Formula & Symmetry & System & Functional & Remark & Result \\
\hline
amorphous Al$_{0.78}$Si$_{0.11}$Sc$_{0.11}$O$_{x}$ & - & - & ML-r²SCAN+rVV10 & a learned potential made the glass & Young's modulus 142 GPa \\
hexagonal Ag$_{2}$BaSiSe$_{3}$S & P$\bar{6}$2m & - & ML-r²SCAN+rVV10 & - & hole mass 0.51 m_e \\
orthorhombic Ba$_{2}$Zr$_{3}$ & Pnma & - & ML-r2SCAN & - & shear modulus 13.1 GPa \\
rhombohedral Ba$_{8}$SbAs$_{3}$Br$_{4}$(0001) slab & R$\bar{3}$m & from the bulk band edges & ML-HSE06 & - & ionization potential 4.09 eV \\